Surrogate-model predictions

Within surrogate HSE06, the nearest-neighbour pair of Cl occupying one C site and a single N atom replacing C in diamond (C) (remark: shallow levels aren't counted) is found to have a +2/+1 level below the conduction band minimum of 3.42 eV.

Se on P's site next to interstitial Cr in zinc-blende GaP was studied in ML-estimated HSE06 (remark: shallow levels aren't counted), where its E_C − ε(+2/+1) equals 1.41 eV.

Within ML-predicted HSE06, the nearest-neighbour pair of a single Ge atom replacing Ga and interstitial Be in beta-Ga2O3 (remark: shallow levels aren't counted) is found to have a +3/+1 thermodynamic level below the CBM of 0.57 eV.

Within ML-HSE06, one Na atom in place of a host Al atom next to Si occupying one Al site in theta-Al2O3 (remark: shallow levels aren't counted) is found to have a 0/-1 level below the conduction band minimum of 5.43 eV.

The Sc_Si-Zn_Si complex in quartz (SiO2) [P3221] was studied in estimated HSE06 (remark: shallow levels aren't counted), where its ε(-2/-3) measured down from the conduction band edge equals 3.32 eV.

Be on the Zn site next to Na replacing a Zn atom in wurtzite ZnO was studied in ML-HSE06 (remark: shallow levels aren't counted), where its depth of the 0/-1 level below the CBM equals 1.72 eV.

Within ML-estimated HSE06, Be at a site normally held by Sn as a nearest neighbour of As substituting for Sn in rutile SnO2 (remark: shallow levels aren't counted) is found to have a depth of the 0/-1 level below the CBM of 1.67 eV.

Within ML-predicted HSE06, a C interstitial beside Br replacing a N atom in bulk hexagonal BN (remark: shallow levels aren't counted) is found to have a ε(-1/-2) measured down from the conduction band edge of 0.18 eV.

The 1NN complex of O at a site normally held by N with the Si_i defect in β-Si3N4 was studied in ML-HSE06 (remark: shallow levels aren't counted), where its CBM-referenced depth of ε(+1/-1) equals 2.55 eV.

Within estimated HSE06, P on O's site next to a vacancy of O in hexagonal La2O3 (remark: shallow levels aren't counted) is found to have a depth of the -1/-3 level below the CBM of 0.25 eV.

A complex of a single Sc atom replacing Zr and Re occupying one Zr site at nearest-neighbour separation in HfZrO4 [Pc] (an ordered alloy) was studied in estimated HSE06 (remark: shallow levels aren't counted), where its ε(0/-1) measured down from the conduction band edge equals 1.79 eV.

A nearest-neighbor pair of an extra, interstitial Ni atom and C on the O site in bixbyite Y2O3 was studied in estimated HSE06 (remark: shallow levels aren't counted), where its charge transition level (-1/-2) below the conduction band minimum equals 1.6 eV.

A Ge atom occupying an Al site next to substitutional P on the Al sublattice in wurtzite AlN was studied in surrogate HSE06 (remark: shallow levels aren't counted), where its +1/-1 level below the conduction band minimum equals 1.25 eV.

Within ML-predicted HSE06, the Sr_W-Ta_W complex in bulk 2H-WS2 (remark: shallow levels aren't counted) is found to have a transition level below conduction band (0/-1) of 1.25 eV.

An Ag_Si substitution paired with Ga on the Si site in 4H-SiC [P63mc] was studied in ML-HSE06 (remark: shallow levels aren't counted), where its energy of the -1/-2 transition below the conduction band bottom equals 1.79 eV.

Within surrogate HSE06, Sn at a site normally held by Si immediately neighbouring interstitial F in sinoite (Si2N2O) (remark: shallow levels aren't counted) is found to have a CBM-referenced depth of ε(+1/0) of 6.09 eV.

The first-neighbour pair formed by a single N interstitial and the Li_Hf substitutional defect in monoclinic HfO2 was studied in ML-predicted HSE06 (remark: shallow levels aren't counted), where its E_C − ε(-1/-2) equals 2.69 eV.

Within estimated HSE06, an interstitial O atom and O occupying one Si site on neighbouring sites in SiGe, ordered as zinc blende (the real alloy is random) (remark: shallow levels aren't counted) is found to have a E_C − ε(-1/-2) of 0.08 eV.

Chlorine in place of one oxygen atom next to magnesium at an indium site in bixbyite In2O3 was studied in surrogate HSE06 (remark: shallow levels aren't counted), where its distance of the +1/0 level below the conduction band equals 2.27 eV.

Within estimated HSE06, the nearest-neighbour configuration of F substituting for O and a single O interstitial in monoclinic ZrO2 (remark: shallow levels aren't counted) is found to have a depth of the +2/+1 level below the CBM of 4.48 eV.

A phosphorus atom occupying a gallium site next to titanium replacing a gallium atom in zinc-blende GaSb [F-43m] was studied in estimated HSE06 (remark: shallow levels aren't counted), where its +3/+1 thermodynamic level below the CBM equals 0.63 eV.

One Mn atom in place of a host Ca atom adjacent to a single Mo atom replacing Ca in CaF2 [Fm-3m] was studied in ML-predicted HSE06 (remark: shallow levels aren't counted), where its distance of the -1/-2 level below the conduction band equals 0.93 eV.

Within ML-estimated HSE06, the Mn_Ga-Mn_Ga pair in wurtzite GaN (remark: shallow levels aren't counted) is found to have a 0/-1 transition level relative to the CBM (downward) of 1.51 eV.

Within ML-estimated HSE06, a nearest-neighbor pair of an extra, interstitial H atom and a Lu_B substitution in zinc-blende BAs (remark: shallow levels aren't counted) is found to have a transition level below conduction band (+1/-1) of 0.86 eV.